Machine-learning estimates, not calculations

3C-SiC (space group F4̄3m), selenium-arsenic pair (SeSi–AsC) | ML-HSE06 | Eb for neutral pair from neutral constituents (isolated defects minus complex) 0.34 eV
wurtzite ZnO (space group P63mc), interstitial Cr next to interstitial H | ML-estimated HSE06 | Eb for neutral pair from neutral constituents (isolated defects minus complex) 0.46 eV
C (space group Fd3̄m), zinc at a substitutional site next to vanadium at a substitutional site | surrogate HSE06 | Eb for vanadium_C (q = +1) + Zn_C (q = -1) -> (vanadium_C-Zn_C) (q = 0) (isolated defects minus complex) 3.57 eV
beta-Si3N4 (space group P63/m), Ba on Si's site next to interstitial Mn | estimated HSE06 | Eb for Ba_Si (q = 0) + Mnᵢ (q = +2) -> (Ba_Si-Mnᵢ) (q = +2) (isolated defects minus complex) 2.01 eV